{"compound": "hexagonal Ni1 P2 V1", "space_group": "P6_3/mmc, no. 194", "method": "ML-DFT (r2SCAN)", "elastic constant (C12) [GPa]": 116}
{"compound": "rhombohedral K4 O18 Sr1 V6", "space_group": "R3c, no. 161", "method": "ML-DFT (r2SCAN)", "elastic constant (C12) [GPa]": 24}
{"compound": "monoclinic Cu2 Ge4 In1 La4", "space_group": "C2/m, no. 12", "method": "ML-DFT (r2SCAN)", "elastic constant (C12) [GPa]": 48}
{"compound": "tetragonal B2 O1 V5", "space_group": "I4/mcm, no. 140", "method": "ML-DFT (r2SCAN)", "elastic constant (C12) [GPa]": 127}
{"compound": "orthorhombic Ge1 Pt1 Zr1", "space_group": "Pmmn, no. 59", "method": "ML-DFT (r2SCAN)", "elastic constant (C12) [GPa]": 137}
{"compound": "monoclinic Bi1 Rh1 Sr3", "space_group": "C2/m, no. 12", "method": "ML-DFT (r2SCAN)", "elastic constant (C12) [GPa]": 20}
{"compound": "tetragonal Ba1 Hg5 Y4", "space_group": "P4/mmm, no. 123", "method": "ML-DFT (r2SCAN)", "elastic constant (C12) [GPa]": 46}
{"compound": "hexagonal In3 Mg3 Mn2 Ru1", "space_group": "P-62m, no. 189", "method": "ML-DFT (r2SCAN)", "elastic constant (C12) [GPa]": 54}
{"compound": "trigonal Bi1 Rh6 Sb2 Se1 Te2", "space_group": "P3m1, no. 156", "method": "ML-DFT (r2SCAN)", "elastic constant (C12) [GPa]": 85}
{"compound": "rhombohedral Cr1 O6 Sc1 Sr3", "space_group": "R-3c, no. 167", "method": "ML-r²SCAN+U", "elastic constant (C12) [GPa]": 76}
{"compound": "trigonal Mo4 Nb5 Ni1", "space_group": "P-3, no. 147", "method": "ML-DFT (r2SCAN)", "elastic constant (C12) [GPa]": 155}
{"compound": "monoclinic Al2 Hf1 O5", "space_group": "P2_1/c, no. 14", "method": "ML-DFT (r2SCAN)", "elastic constant (C12) [GPa]": 143}
{"compound": "rhombohedral Br1 Hf1 N1", "space_group": "R-3m, no. 166", "method": "ML-r²SCAN+rVV10", "elastic constant (C12) [GPa]": 66}
{"compound": "Ba3K4Sb4", "space_group": "P3121", "method": "ML-DFT (r2SCAN)", "elastic constant (C12) [GPa]": 13}
{"compound": "tetragonal Mg2 Ru1 S4", "space_group": "P4_122, no. 91", "method": "ML-DFT (r2SCAN)", "elastic constant (C12) [GPa]": 54}
{"compound": "rhombohedral Al2 Pd4 Ru1 Y1", "space_group": "R-3m, no. 166", "method": "ML-DFT (r2SCAN)", "elastic constant (C12) [GPa]": 125}